Machine-learning estimates, not calculations

surrogate r2SCAN+rVV10 gives R-3m KDyS2(10-14) on R-3m RbLaSe2(0001) a work of separation per unit area of 0.3 J/m².
surrogate r2SCAN+rVV10 gives a cubic HoTl(100)/cubic ScSe(100) junction a work of separation per unit area of 1.7 J/m².
surrogate r2SCAN+rVV10 predicts that P-6m2 WC(10-11) on Fm-3m ZrC(100) has a work of separation per unit area of 3.1 J/m².